crystal; space group; case; theory; remark; result
orthorhombic BiTaO4; -; H in an interstitial position; an ML model of the study of a defect (r2SCAN, against HSE06's band edges); further charges may be stable; defect formation energy at mid-gap under the most favorable growth conditions 0.17 eV
Sc4Ni7Ge6; Im-3m; -; ML-r2SCAN; -; shear elastic modulus 82 GPa
I4/mcm Co2B(101) on I-42d ZnSiAs2(110); -; -; ML-r2SCAN+rVV10 with HSE06 band edges; this method failed a lab check; n-type SBH 1.01 eV
KNaNiAs2; Cmcm; -; ML-r2SCAN; -; mh 1.03 m0
Na3NbSe4; P-43m, no. 215; -; ML-r2SCAN; -; shear elastic modulus 3.75 GPa
Na5La4Si4O16F; I-4, no. 82; -; ML-r2SCAN; -; mh 9.5 m0
Y0.43Al0.31Si0.26O1.63 glass; -; -; ML-HSE06; a learned potential made the glass; estimated energy gap including band tails 5.50 eV
Fd-3m YIr2 (110)/F-43m GaP (110) stack; -; -; ML-r2SCAN+rVV10; this method failed a lab check; W_sep 2.79 J/m2
Zn0.52Al0.45Si0.03O1.255 glass; -; -; ML-r2SCAN+rVV10; a learned potential made the glass; E-modulus 109 GPa
Co62Ga10Hf12Zr16 glass; -; -; ML-r2SCAN; "a learned potential made the glass; the modulus is about 15% above a fully relaxed glass's"; E-modulus 123 GPa
Sr on O-terminated diamond(110); -; -; ML-r2SCAN; -; interface energy per unit area -1.63 J/m2
SrCoMgAsO6 (102) surface; Pc, no. 7; -; ML-r2SCAN+rVV10; -; surface energy per unit area 1.34 J/m2
iridium containing dissolved barium at 550 kelvin; -; -; ML-r2SCAN; -; ΔG_seg (bulk → GB) -2.68 eV
Ce3MgIr8; R3m, no. 160; -; ML-r2SCAN; -; E_f -0.72 eV/atom
WSSe monolayer (Se side down) in contact with Mo (110); -; -; ML-r2SCAN+rVV10 with HSE06 band edges; this method failed a lab check; n-type SBH 0.89 eV
F-43m YNiBi(110) on P-3m1 MgBr2(0001); -; -; ML-r2SCAN+rVV10 with HSE06 band edges; -; valence band lineup (film measured from the substrate) 4.94 eV